Formula, Space group, Functional, Result
KSnAsO5, #55, ML-r2SCAN + spin-orbit coupling, α (VB spin splitting) 0.000 eV Å
BaSr3B2PbF16, #139, ML-r2SCAN meta-GGA, first moment of the normalized phonon density of states 311 cm⁻¹